These calculated values have been blurred a little, so none is exact.

Approximate HSE06 + SOC | AlSb/In0.25Ga0.75As0.5Sb0.5 on GaSb(110) | hole barrier from the first layer into the second | -0.17 eV
Result for Hf migration by the vacancy mechanism in Al2O3 (R-3c, corundum, on Al's site, paired with a vacancy of Al, charge -2), approximate r2SCAN level, upper bound on the migration barrier (in all three dimensions): about 2.24 eV.
Here the vacancy formation energy for Ru-vacancy-assisted migration of Ru-site Zr in hexagonal ruthenium (Ru) (P63/mmc, hexagonal, hcp) is given by approximate r2SCAN as 2.92 eV.
If approximate r2SCAN with HSE06 band edges is used for HfO2 with a largely disordered IrPb metal gate, with 4.5 interfacial O atoms per nm² (remark: a learned potential made the glass; doubtful), the resulting hole barrier is 2.5 eV.
